Crystal  Symmetry  Case  Method  Remark  Result
gallium tin oxide (Ga₂Sn₂O₃)  I4₁/amd  -  ML-r2SCAN+U  -  estimated electronic band gap 0.00 eV
silver cadmium indium sulfide (AgCd₂InS₄)  Pmn2₁  silver diffusion via vacancies, ion charge: 1, path: the easiest  ML-HSE06 on a learned potential's paths  -  Em 1.26 eV
zinc indium selenide (Zn₃InSe₂)  P3̄m1  -  ML-HSE06  -  estimated electronic band gap 0.00 eV
LaZn₄/Ge(001) Schottky contact  -  -  ML-r2SCAN with HSE06 band edges  this method failed a lab check  n-type Schottky barrier height 0.38 eV
calcium neptunium nitride (Ca₅NpN₅)  C2/m  -  ML-r2SCAN  -  hole mass 3.6 mₑ
zirconium aluminum bismuth oxynitride glass (Zr₀.₄₆Al₀.₂₉Bi₀.₂₅O₀.₆₉₂N₀.₆₉₂)  -  -  ML-r2SCAN with HSE06's shift  a learned potential made the glass; this method failed a lab check  estimated Eg (Tauc) 2.86 eV
Bi2ZnO4  P21/m  -  ML-r2SCAN+rVV10  -  bulk modulus B0 47.4 GPa
zinc vanadium oxide (ZnV₂O₆)  C2/m  nickel substitutional on zinc (Ni_Zn)  ML-HSE06  further charges may be stable  (0/−1) CTL above the VBM 3.33 eV